Surrogate-model predictions

estimated r2SCAN+rVV10 gives a CoPt(101)/NbSi2(10-11) junction a work of separation (WoS) of 3.9 J/m².

estimated r2SCAN+rVV10 gives a V3S(110)/YPd3(110) junction a work of separation (WoS) of 2.9 J/m².

estimated r2SCAN+rVV10 gives a Nb2C(100)/B6O(10-11) junction (remark: this method failed a lab check: work of separation) a work of separation (WoS) of 3.6 J/m².

estimated r2SCAN+rVV10 predicts that a CaSO4(010)/Rb2TeCl6(100) junction has a work of separation (WoS) of 0.3 J/m².

estimated r2SCAN+rVV10 gives a TaB2(10-12)/CuScS2(11-20) junction (remark: this method failed a lab check: work of separation) a work of separation (WoS) of 2.6 J/m².

estimated r2SCAN+rVV10 gives P-3m1 CaCd2P2(10-11) on Pmn21 Cu2MgSiSe4(010) a work of separation (WoS) of 0.5 J/m².

estimated r2SCAN+rVV10 gives a Ta5N6(0001)/Ti(0001) junction a work of separation (WoS) of 5.2 J/m².

estimated r2SCAN+rVV10 gives a Nb3Sn(100)/NaN3(01-12) junction (remark: this method failed a lab check: work of separation) a work of separation (WoS) of 1.2 J/m².

estimated r2SCAN+rVV10 predicts that Fd-3m MgCu2(110) on Pmmn TaNi3(001) has a work of separation (WoS) of 3.4 J/m².

estimated r2SCAN+rVV10 predicts that a Ru(0001)/BaZrO3(110) junction (remark: this method failed a lab check: work of separation) has a work of separation (WoS) of 1.6 J/m².

estimated r2SCAN+rVV10 gives Pm-3m LaZn(111) on C2/m MgV2O6(001) (remark: this method failed a lab check: work of separation) a work of separation (WoS) of 2.3 J/m².

estimated r2SCAN+rVV10 predicts that a RuAl(111)/TbAsO4(100) junction (remark: this method failed a lab check: work of separation) has a work of separation (WoS) of 1.4 J/m².

estimated r2SCAN+rVV10 predicts that P63/mmc V2AlC(0001) on Fm-3m PbS(111) (remark: this method failed a lab check: work of separation) has a work of separation (WoS) of 2 J/m².

estimated r2SCAN+rVV10 predicts that a BaMoO3(100)/YPt3(110) junction has a work of separation (WoS) of 2.5 J/m².

estimated r2SCAN+rVV10 predicts that an Y2C3(110)/orthorhombic BaTiO3(010) junction (remark: this method failed a lab check: work of separation) has a work of separation (WoS) of 2 J/m².

estimated r2SCAN+rVV10 gives P63/mmc NbSe2(0001) on Cmcm YSi(001) a work of separation (WoS) of 1.4 J/m².